Properties predicted by machine learning for materials that may not exist

At the ML-DFT-r2SCAN level, LaYZn2P2O2 (P4mm) shows a largest clamped film e31f of 1.2 C/m². According to ML-DFT-HSE06, Sr7NiMo6Ir2O24 (P1) has a largest atomic moment of 1.6 μB. According to ML-DFT-r2SCAN, Cs3Cu2TaO6 (P-3m1) has a density of 5.8 g/cm³. At the ML-DFT-r2SCAN level, Ti2ScV3C4 (R-3m) shows a density of 4.9 g/cm³. According to ML-DFT-r2SCAN, Ca8In2Ga (C2/m) has an interband ε2 (0.75 eV) of 31. According to ML-r2SCANh, TlCrSe2 (R-3m) has a volume of 24 Å³/atom. At the ML-r2SCAN+U level, Mg7FeGe4O16 (P-1) shows a widest phonon gap of 74 cm-1. At the ML-DFT-r2SCAN level, Hf9Sc11Co4Si15 (Pmma) shows a Young's modulus of 211 GPa. According to ML-DFT-r2SCAN, Ba2MgTe4Sn3 (P-4m2) has a hydrostatic bulk modulus of 34 GPa. According to ML-DFT-r2SCAN, TeRh3As6 (Cmcm) has a unscreened plasma energy of free electrons of 2.7 eV. According to ML-r2SCAN+rVV10 shifted to the HSE06 gap, K2LaP2S7 (P21/c) has an estimated onset above band gap of 0.22 eV. At the ML-r2SCAN+U level, Tl6Sn5(As2O7)4 (P-1) shows a Young's modulus of 50 GPa. At the ML-DFT-r2SCAN level, Ca2PrNbO6 (R3) shows a largest harvesting figure of 5.5 GPa. At the ML-r2SCAN+rVV10 and r2SCAN level, Sb2TeS2 (I41/amd) shows a total infrared intensity of 5701 km/mol. At the ML-r2SCAN+rVV10 level, CuSnO3 (P-1) shows an elastic constant (C13) of 102 GPa. According to ML-DFT-r2SCAN, SrTa4N6 (Cmcm) has a plasmonic quality −ε1/ε2 at 633 nm of 0.1. At the ML-HSEsol level, ZnGa2SiAs4 (I-4) shows an estimated least direct gap of 1.7 eV. According to ML-r2SCAN+rVV10, the BiCuS2(001) [Pnma]/CdSe(100) [F-43m] interface has a shortest distance across of 2.4 Å. At the ML-DFT-HSE06 level, Sc3Bi2Pb3Br3O9 (Cmcm) shows a reflectance below the gap of 0.14. According to ML-DFT-r2SCAN, a neutral Ba vacancy in BaRh5Mg (Pnma) (Ba-rich) has a unrelaxed formation energy of 3.7 eV. According to ML-r2SCAN+rVV10, Fm-3m PbSe(100) on Fd-3m Si(110) has a shortest distance across of 2.3 Å. At the ML-DFT-HSE06 level, As replacing S in TeS (P1) (remark: further charges may be stable) shows a transition level below conduction band (0/-1) of 1.0 eV. At the ML-r2SCAN+rVV10 level, Ag2Al2SSe3 (C2) (at 300 K) shows a lattice thermal conductivity (c) of 0.6 W/(m K). At the ML-DFT-r2SCAN level, CaLuYO4 (Pnma) shows a refractive index of 2.0.